Au5Sb2 (R-3m) was studied in ML-r2SCAN, where its electron-phonon resistivity at 300 K equals 21.3 μΩ·cm.